Ag2Ta2In in I4/mmm was studied in ML-r2SCAN, where its θ_D equals 237 K.

CaAu2(TeO4)4 in C2/m was studied in ML-r2SCAN, where its θ_D equals 388 K.

C2H5IN6PbS in P2_1/c was studied in ML-r2SCAN+rVV10, where its θ_D equals 203 K.

Within ML-r2SCAN, Mo15N16 in Cm is found to have a θ_D of 741 K.

Within ML-r2SCAN, Sc3Si2Ge4 in C2/m is found to have a θ_D of 434 K.

Ta4In3 in P6/mmm was studied in ML-r2SCAN, where its θ_D equals 299 K.

Within ML-r2SCAN, ErPd2B2 in R-3m is found to have a θ_D of 342 K.

Within ML-r2SCAN, ZrNb2N in P4/nmm is found to have a θ_D of 394 K.